# Properties predicted by machine learning for known or invented materials

Q: What does ML-r2SCAN with hybrid band edges give for the amorphous Hf2La2O7/1L-MoSe2 interface (remark: a learned potential made the glass; this method failed a lab check)?
A: The CBO (Hf2La2O7 − MoSe2) is 3.00 eV.

Task: estimate the ML-r2SCAN result for triclinic Nd2Cr2O13Te2 (space group P-1).
Answer: hole mass 6.9 m₀